- CaZn (Pnma): ML-r2SCAN meta-GGA lowest bulk plasmon energy 10.3 eV
- Pr3GaPt2Sc2In (Amm2): ML-r2SCAN meta-GGA lowest bulk plasmon energy 12.7 eV
- NbMg3Zn2 (P4/mmm): ML-r2SCAN meta-GGA lowest bulk plasmon energy 13.6 eV
- YNi2Si2 (I4/mmm): ML-r2SCAN meta-GGA lowest bulk plasmon energy 17.3 eV
- NdCo2NiSi2 (Imma): ML-r2SCAN meta-GGA lowest bulk plasmon energy 17.2 eV
- Sm2Ru5Ga9 (I4/mmm): ML-r2SCAN meta-GGA lowest bulk plasmon energy 16.9 eV
- TiIrGe (P4/nmm): ML-r2SCAN meta-GGA lowest bulk plasmon energy 19.6 eV
- Mg3IrPd2Si3 (P-62m): ML-r2SCAN meta-GGA lowest bulk plasmon energy 18.1 eV